The numbers that follow are not calculations or measurements: all are machine-learned estimates of what the specified method would give. Some random noise has been added.

Next is the 1NN complex of a single F interstitial with the Zn-on-Si substitution in SiC (F-43m), where estimated HSE06 puts the pair dissociation energy (energy needed to split the neutral pair into isolated neutral defects) at 1.6 eV.
Our estimated HSE06 estimate of the pair binding energy for a single Te vacancy adjacent to a single Ag adatom in monolayer MoTe2 (remark: all defects neutral) is about 2.0 eV.
For interstitial Hf paired with Ag at a site normally held by B at nearest-neighbour distance in BAs, we find the estimated HSE06 neutral complex binding energy to be 2.37 eV.
With estimated HSE06, the pair stabilization energy (energy saved by combining two neutral defects into a neutral complex) for bixbyite In2O3 containing H at a site normally held by O and the Nb interstitial as nearest neighbours is 0.3 eV.
We report the estimated HSE06 binding energy for Be substituting for W immediately neighbouring N on the Se sublattice in monolayer WSe2 (remark: all defects neutral) as 0.9 eV.
The binding energy (neutral pair relative to its separate neutral parts, positive if bound) obtained with estimated HSE06 for a complex of the Ag interstitial and Nb at an interstitial site at nearest-neighbour separation in litharge-type SnO is about 0.7 eV.
